Formula, Symmetry, Case, Method, Remark, Result
LaMgPt₄Sn₂, R3̄m, -, ML-r2SCAN meta-GGA, -, unscreened plasma frequency 5.04 eV
elemental selenium, P6₃/mmc, dilute Ga impurity, ML-r²SCAN+rVV10, -, solution enthalpy referenced to the pure solute element -0.70 eV
Ca₂HfO₄, Pbam, "Nb atom occupying a Hf lattice site, defect formation energy minimized over growth conditions", ML-r²SCAN with HSE06 band edges, further charges may be stable, ΔH_f (E_F = E_VBM + E_g/2) 0.07 eV
Ga₂Sb₄SiZn, I4̄2m, -, ML-r²SCAN+rVV10, -, "isotopically pure average lattice thermal conductivity at room temperature (r2SCAN, BTE) 26.3 W/m-K"
In₀.₄₃₇₅Al₀.₅₆₂₅As₀.₂₅P₀.₇₅/GaP₀.₂₅As₀.₇₅ on a (001) GaAs substrate, -, -, ML-HSE06 with spin–orbit coupling, this method failed a lab check, valence band discontinuity ΔE_v (positive if higher in the first layer) -0.55 eV
CdS/InAs0.25P0.75 on InAs0.6875Sb0.3125(001), -, -, ML-HSE06 with spin–orbit coupling, this method failed a lab check, conduction band discontinuity ΔE_c (positive if higher in the second layer) -0.10 eV
Th5Si5Ge2Se8, P63/mmc, -, ML-r²SCAN+rVV10, -, estimated VBM–CBM gap 0.00 eV
Ni₃Pd, Pmm2, -, ML-r2SCAN meta-GGA, -, estimated VBM–CBM gap 0.00 eV
GeSbSe glass (atomic ratio Ge:Sb:Se = 7:47:46), -, -, ML-r²SCAN+rVV10, a learned potential made the glass, E_form -0.10 eV per atom
CuGdRaSe₃, Cmcm, -, ML-r²SCAN+rVV10, -, ΔH_f -1.81 eV per atom
BaO₁₂Sr₃Ti₄, I4mm, Sr monovacancy, ML-HSE06 hybrid DFT, further charges may be stable, (0/1+) level relative to the valence band maximum 0.52 eV
β-In0.25Ga1.75O3/β-AlIn0.5Ga0.5O3 on β-Al1.5Ga0.5O3(010), -, -, an ML model of a dielectric-dependent hybrid with spin–orbit coupling, this method failed a lab check, conduction band discontinuity ΔE_c (positive if higher in the second layer) 0.23 eV
Ba₂PdS₆Ti, P2₁/c, -, ML-r2SCAN meta-GGA, -, conduction-band effective mass 0.49 m_0
AlBe₂SbTe₂, Imm2, native Be interstitial, ML-HSE06 hybrid DFT, further charges may be stable, (0/1+) level relative to the valence band maximum 1.39 eV
molybdenum(IV) oxide (101) surface, P4₂/mnm, -, ML-r²SCAN+U, -, γ_surf 1.53 J/m2
O₈Pa₂Te, C2/m, -, ML-HSE06 hybrid DFT, -, electronic dielectric constant 4.34